Surrogate-model predictions for materials that may not exist

CuZn(110) contact to single-layer bismuth oxychloride; ML-r²SCAN+rVV10; unrelaxed work of separation: 0.29 J/m²